Surrogate-model predictions

Task: estimate the ML-predicted r2SCAN+rVV10 result for the Hf(0001)–WO₂(111) (tugarinovite structure) interface (remark: this method has passed no lab check, and failed one on pairs that react).
Answer: work of separation 3.45 J/m²

Q: What does ML-predicted r2SCAN+rVV10 give for a film of orthorhombic Cu₂SnTe₃(010) on orthorhombic YFeO₃(100) (remark: this method failed a lab check: work of separation)?
A: The work of separation is 0.6 J/m².

Q: What does ML-predicted r2SCAN+rVV10 give for the Cu(111)–SrSnO₃(001) (orthorhombic perovskite structure) interface (remark: this method failed a lab check: a work of adhesion's change between two substrates)?
A: The work of separation is 1.59 J/m².

Q: What does ML-predicted r2SCAN+rVV10 give for a film of cubic ScPtSb(110) on orthorhombic BaZnOS(010)?
A: The work of separation is 0.67 J/m².

Task: estimate the ML-predicted r2SCAN+rVV10 result for a film of cubic YSb(100) on tetragonal AgLaOS(102) (remark: this method failed a lab check: work of separation).
Answer: work of separation 0.83 J/m²

Q: What does ML-predicted r2SCAN+rVV10 give for a film of η′-Cu₆Sn₅(001) on orthorhombic FeP₂(101) (remark: this method failed a lab check: work of separation)?
A: The work of separation is 1.99 J/m².

Task: estimate the ML-predicted r2SCAN+rVV10 result for I4/mcm Ta2B(001) on F-43m NbFeSb(100) (remark: this method failed a lab check: work of separation).
Answer: work of separation 4.11 J/m²

Task: estimate the ML-predicted r2SCAN+rVV10 result for P63/mmc PtSn(10-10) on P63/mmc Zr2InN(0001).
Answer: work of separation 3.28 J/m²

Q: What does ML-predicted r2SCAN+rVV10 give for a film of cubic FeCo(110) on TaN(101̄1) [P6̄m2]?
A: The work of separation is 4.42 J/m².

Q: What does ML-predicted r2SCAN+rVV10 give for I41/amd ScVO4(100) on I41/amd YPO4(100)?
A: The work of separation is 1.7 J/m².

Task: estimate the ML-predicted r2SCAN+rVV10 result for Pm-3m ScAl3(111) on F-43m AlAs(110) (remark: this method failed a lab check: work of separation).
Answer: work of separation 1.39 J/m²

Q: What does ML-predicted r2SCAN+rVV10 give for a film of hexagonal Cd(101̄1) on orthorhombic SrSn(111)?
A: The work of separation is 1.2 J/m².

Q: What does ML-predicted r2SCAN+rVV10 give for I4/mcm BaTe2(101) on R-3m Ba2NF(01-12)?
A: The work of separation is 0.75 J/m².

Q: What does ML-predicted r2SCAN+rVV10 give for a film of hexagonal Re(101̄0) on TaN(101̄0) [P6̄m2]?
A: The work of separation is 3.65 J/m².

Task: estimate the ML-predicted r2SCAN+rVV10 result for P-3m1 MgO2H2(0001) on P-1 HfZrO4(001) [baddeleyite (001)].
Answer: work of separation 0.67 J/m²

Q: What does ML-predicted r2SCAN+rVV10 give for P63/mmc Cd(0001) on Fd-3m ZnRh2O4(111) (remark: this method failed a lab check: work of separation)?
A: The work of separation is 1.86 J/m².